compound	space group	method	F_vib(50 K) [meV per atom]
K2Te2O7	Imma	ML-DFT-r2SCAN	63.9
Ti(SO3)2	P21/c	ML-r2SCAN+U	82.7
RbIn3(SeO3)2F6	P63mc	ML-DFT-r2SCAN	54.9
Li6O2(O2)	C2/m	ML-DFT-r2SCAN	78.4
Mg3Lu2Si3O12	Ia-3d	ML-DFT-r2SCAN	81.0
CsAgF4	I4/mcm	ML-DFT-r2SCAN	39.6
Na2Li2UO5	P21/m	ML-DFT-r2SCAN	60.5
LiBiSe2	Fd-3m	ML-r2SCAN+rVV10	20.1
ScAgHg2As3W	Cm	ML-DFT-r2SCAN	21.7
NiCo2TiS6	R3	ML-r2SCAN+U	47.7
Al3Ni2	I4/mmm	ML-DFT-r2SCAN	44.4
La3SbPt3	P63/mmc	ML-DFT-r2SCAN	14.5
CaCd7O2F12	P-1	ML-DFT-r2SCAN	42.2
Y2O2S	P1	ML-DFT-r2SCAN	53.0
Mg2Ti3Mn2O10	Pbca	ML-DFT-r2SCAN	69.8
Ca4Mo3GeN8	R-3m	ML-DFT-r2SCAN	64.1
Li3Ag4F14	P61	ML-DFT-r2SCAN	48.5
YNiP	P63/mmc	ML-DFT-r2SCAN	37.7
Ca4NiF10	I4/m	ML-DFT-r2SCAN	48.7
CoMnMoO6	P-31c	ML-r2SCAN+U	73.5
Ni5Ge3	C2/c	ML-DFT-r2SCAN	32.7
MnFe3	R-3m	ML-DFT-r2SCAN	35.7
Li4Al2In2Ga2S11	I-42m	ML-DFT-r2SCAN	46.4
ScLa7N8	Cm	ML-DFT-r2SCAN	43.3
Rb6Cl5	C2/m	ML-r2SCAN+rVV10	14.4
Au8Pb5O10	Cm	ML-DFT-r2SCAN	40.8
CsNa2Sb	Pmmn	ML-DFT-r2SCAN	16.6
FrRb2Co2RuF12	Cm	ML-r2SCAN+U	43.5
Cu8SeO3F8	Fddd	ML-DFT-r2SCAN	48.9
Ba2MnPuO6	P21/c	ML-r2SCAN+U	48.2
Lu5SbTe5	C2/m	ML-DFT-r2SCAN	17.4
tI16-B2CO	-	ML-DFT-r2SCAN	140.5